Estimated by a model fitted to DFT

rhombohedral CdCl2(0001)/β-Lu2Si2O7(110) junction
functional: ML-estimated r2SCAN+rVV10
work of separation per unit area: 0.35 J/m2

F-43m ThNiSn(110) on Cmc21 ZrGeTe4(010)
functional: ML-estimated r2SCAN+rVV10
work of separation per unit area: 1.17 J/m2

B2 ErMg(110)/bcc Na(111) junction
functional: ML-estimated r2SCAN+rVV10
work of separation per unit area: 0.86 J/m2

hexagonal Tc(10-11)/hexagonal BaNiO3(11-20) junction
functional: ML-estimated r2SCAN+rVV10
remark: this method failed a lab check: work of separation
work of separation per unit area: 2.3 J/m2

Fm-3m Ca(111) on Fm-3m HoN(100)
functional: ML-estimated r2SCAN+rVV10
remark: this method failed a lab check: work of separation
work of separation per unit area: 1.37 J/m2

hcp Os(0001)/monoclinic TaSe3(001) junction
functional: ML-estimated r2SCAN+rVV10
work of separation per unit area: 1.95 J/m2

F-43m TaRuSb(100) on P4mm BaTiO3(100)
functional: ML-estimated r2SCAN+rVV10
work of separation per unit area: 1.73 J/m2

tetragonal Na2HgO2(001)/cubic antiperovskite Ca3PN(100) junction
functional: ML-estimated r2SCAN+rVV10
work of separation per unit area: 0.62 J/m2